Machine-learning estimates, not calculations

α-Al2O3, Ti on Al's site next to interstitial K by surrogate HSE06 (remark: shallow levels aren't counted) → 0/-2 thermodynamic level (from VBM) 7.91 eV